Properties predicted by machine learning for real and hypothetical materials (not first-principles results)

Calculations on Ca2Se5Te (C2/c) with ML-r²SCAN yield an intensity of the strongest infrared line of 540 km/mol.
With ML-r2SCAN+U and HSE06, we obtain for Cd4O9Ta2 (P-3c1) an intensity of the strongest infrared line of 4027 km/mol.
With ML-r²SCAN, we obtain for Lu2O2Se (lutetium oxyselenide) (P-3m1) an intensity of the strongest infrared line of 1898 km/mol.
With ML-r2SCAN+U and HSE06, we obtain for LiMn(PO4)2 (C2/m) an intensity of the strongest infrared line of 3343 km/mol.
With ML-r²SCAN, we obtain for Ca3BN3 (P4/mmm) an intensity of the strongest infrared line of 2075 km/mol.
Calculations on As4GeSr4 (P42/nmc) with ML-r2SCAN+rVV10 and r2SCAN yield an intensity of the strongest infrared line of 733 km/mol.
Calculations on Al2Ga10N20P6Se (I-43m) with ML-r²SCAN yield an intensity of the strongest infrared line of 11964 km/mol.
With ML-r2SCAN+rVV10 and r2SCAN, we obtain for LaNaTe2 (I4/mcm) an intensity of the strongest infrared line of 420 km/mol.
Calculations on Li3Mg2SbO6 (P-1) with ML-r2SCAN+U and HSE06 yield an intensity of the strongest infrared line of 1031 km/mol.
With ML-r²SCAN, we obtain for Bi2Br2Gd2LuO8Y (P-1) an intensity of the strongest infrared line of 2469 km/mol.
Calculations on Sr2TiO4 (distrontium titanate) (I4/mmm) with ML-r²SCAN yield an intensity of the strongest infrared line of 3756 km/mol.
Calculations on Ac2O2S (P-3m1) with ML-r²SCAN yield an intensity of the strongest infrared line of 2018 km/mol.
With ML-r²SCAN, we obtain for Bi2Ca3Cd3Cu2Se10 (P-1) an intensity of the strongest infrared line of 862 km/mol.
Calculations on Cu6O8SnW (C2) with ML-r²SCAN yield an intensity of the strongest infrared line of 1433 km/mol.
Calculations on HLuO4Zn2 (P21/c) with ML-r²SCAN yield an intensity of the strongest infrared line of 661 km/mol.
With ML-r²SCAN, we obtain for Ag2F8Ra (I422) an intensity of the strongest infrared line of 581 km/mol.
With ML-r²SCAN, we obtain for B2HfNa2O6 (R-3) an intensity of the strongest infrared line of 5294 km/mol.
With ML-r²SCAN, we obtain for La3AuSnSe7 (P63) an intensity of the strongest infrared line of 781 km/mol.
With ML-r2SCAN+rVV10 and r2SCAN, we obtain for CsScHgSe3 (Cmcm) an intensity of the strongest infrared line of 524 km/mol.
With ML-r²SCAN, we obtain for AsCaO6Sb (P-31c) an intensity of the strongest infrared line of 2420 km/mol.
Calculations on HfHo7Li9Rb2Se18 (I-42d) with ML-r²SCAN yield an intensity of the strongest infrared line of 1723 km/mol.
With ML-r2SCAN+rVV10 and r2SCAN, we obtain for InI2 (Pnna) an intensity of the strongest infrared line of 56 km/mol.
With ML-r²SCAN, we obtain for BS3Sc (Pna21) an intensity of the strongest infrared line of 681 km/mol.
With ML-r²SCAN, we obtain for HgSSe3SiV2 (Cm) an intensity of the strongest infrared line of 297 km/mol.
Calculations on Mn2P2Sr (I4/mmm) with ML-r2SCAN+rVV10 and HSE06 yield an intensity of the strongest infrared line of 1093 km/mol.
Calculations on AsCa2MgSb (Cmc21) with ML-r2SCAN+rVV10 and r2SCAN yield an intensity of the strongest infrared line of 350 km/mol.
With ML-r²SCAN, we obtain for InN4SbZn2 (Pmn21) an intensity of the strongest infrared line of 1559 km/mol.
Calculations on F8TeTi (P212121) with ML-r²SCAN yield an intensity of the strongest infrared line of 776 km/mol.
With ML-r2SCAN+U and HSE06, we obtain for CuO8PSc2Ti (Cm) an intensity of the strongest infrared line of 2063 km/mol.
Calculations on HfO12P3Sb (R3c) with ML-r²SCAN yield an intensity of the strongest infrared line of 4222 km/mol.
With ML-r²SCAN, we obtain for P4Sr (P21/c) an intensity of the strongest infrared line of 148 km/mol.
With ML-r²SCAN, we obtain for CHfN2 (R-3m) an intensity of the strongest infrared line of 7540 km/mol.